Estimated by a model fitted to DFT

face-centered cubic Au(111)/rhombohedral Sr₂NI(112̄0) / ML-estimated r2SCAN+rVV10 (remark: this method failed a lab check: work of separation) / work of separation W_sep: 1.09 J m⁻²
orthorhombic IrSi(010)/Cu3Au-type VIr₃(110) / ML-estimated r2SCAN+rVV10 / work of separation W_sep: 4.44 J m⁻²
Pm-3m ScPd3(110) on Pm-3m ScRh3(110) / ML-estimated r2SCAN+rVV10 / work of separation W_sep: 4.78 J m⁻²
TiAl(101) deposited on IrO₂(110) / ML-estimated r2SCAN+rVV10 (remark: this method has passed no lab check, and failed one on pairs that react) / work of separation W_sep: 4.64 J m⁻²
P42/mnm IrO2(110) on P6/mmm YB2(10-11) / ML-estimated r2SCAN+rVV10 / work of separation W_sep: 3.75 J m⁻²
orthorhombic CuSe₂(010)/β-TeO₃(011̄2) / ML-estimated r2SCAN+rVV10 (remark: this method failed a lab check: work of separation) / work of separation W_sep: 1.18 J m⁻²
P4/nmm ZrSiSe(001) on Cmcm HfSi2(010) / ML-estimated r2SCAN+rVV10 / work of separation W_sep: 2.1 J m⁻²
orthorhombic Rh₂O₃(010)/rhombohedral LaAlO₃(112̄0) / ML-estimated r2SCAN+rVV10 / work of separation W_sep: 3.29 J m⁻²
cubic PdCu₃(111)/δ-TaNi₃(010) / ML-estimated r2SCAN+rVV10 / work of separation W_sep: 3.94 J m⁻²
hexagonal C(0001)/orthorhombic SrGd₂O₄(001) / ML-estimated r2SCAN+rVV10 (remark: this method failed a lab check: work of separation) / work of separation W_sep: 0.25 J m⁻²
tetragonal Mo₂N(001)/NaCl-type GdSb(100) / ML-estimated r2SCAN+rVV10 / work of separation W_sep: 3.05 J m⁻²
R-3m LiCoO2(10-14) on Pnma Ca2Sn(001) / ML-estimated r2SCAN+rVV10 / work of separation W_sep: 1.35 J m⁻²
MgCu2-type HfMo₂(110)/tetragonal SmSF(001) / ML-estimated r2SCAN+rVV10 (remark: this method failed a lab check: work of separation) / work of separation W_sep: 2.34 J m⁻²
cubic ZrRu(110)/cubic ScAl₃(110) / ML-estimated r2SCAN+rVV10 / work of separation W_sep: 3.28 J m⁻²
hexagonal LaCu₂(0001)/monoclinic Ir₄Si₅(101̄) / ML-estimated r2SCAN+rVV10 / work of separation W_sep: 2.96 J m⁻²
Fm-3m Ir(110) on C2/m TaSb2(10-1) / ML-estimated r2SCAN+rVV10 / work of separation W_sep: 3.39 J m⁻²
cubic Mo₃Si(100)/cubic V₃Si(111) / ML-estimated r2SCAN+rVV10 / work of separation W_sep: 4.97 J m⁻²
orthorhombic CaAg(010)/cubic InP(110) / ML-estimated r2SCAN+rVV10 (remark: this method failed a lab check: work of separation) / work of separation W_sep: 1.47 J m⁻²
cubic HfRu(110)/tetragonal PdHg(101) / ML-estimated r2SCAN+rVV10 / work of separation W_sep: 3.12 J m⁻²
P-3m1 HfS2(0001) on P42/mnm ZnF2(101) / ML-estimated r2SCAN+rVV10 / work of separation W_sep: 0.25 J m⁻²
rhombohedral PdCoO₂(0001)/cubic RuAl(111) / ML-estimated r2SCAN+rVV10 / work of separation W_sep: 4.97 J m⁻²
I-42m V3S(101) on I4/mcm W2B(211) / ML-estimated r2SCAN+rVV10 / work of separation W_sep: 4.57 J m⁻²
Pm-3m BaMoO3(100) on R-3m PdCoO2(01-15) / ML-estimated r2SCAN+rVV10 / work of separation W_sep: 1.95 J m⁻²
CrSi2-type TaGe₂(101̄1)/CsCl-type HoRh(110) / ML-estimated r2SCAN+rVV10 / work of separation W_sep: 2.96 J m⁻²
tetragonal Hf₃Ge₂(100)/hexagonal MoC(101̄0) / ML-estimated r2SCAN+rVV10 / work of separation W_sep: 3.88 J m⁻²
Fm-3m Ag(100) on Immm Li2PdO2(001) / ML-estimated r2SCAN+rVV10 (remark: this method failed a lab check: work of separation) / work of separation W_sep: 0.62 J m⁻²
Sr(001) deposited on InTaO₄(1̄11) / ML-estimated r2SCAN+rVV10 (remark: this method failed a lab check: a work of adhesion's change between two substrates) / work of separation W_sep: 2.42 J m⁻²
orthorhombic TiGe₂(111)/face-centered cubic Au(100) / ML-estimated r2SCAN+rVV10 / work of separation W_sep: 2.01 J m⁻²
I4/mmm In(001) on Fm-3m Ca(111) / ML-estimated r2SCAN+rVV10 / work of separation W_sep: 1.64 J m⁻²
C11b TaNi₂(112)/monoclinic TiO(201̄) / ML-estimated r2SCAN+rVV10 / work of separation W_sep: 3.21 J m⁻²
Fd-3m YRh2(100) on Pm-3m ZrRh3(110) / ML-estimated r2SCAN+rVV10 / work of separation W_sep: 3.86 J m⁻²
A15 Nb₃Au(110)/cubic LuNiSb(110) / ML-estimated r2SCAN+rVV10 (remark: this method failed a lab check: work of separation) / work of separation W_sep: 2.92 J m⁻²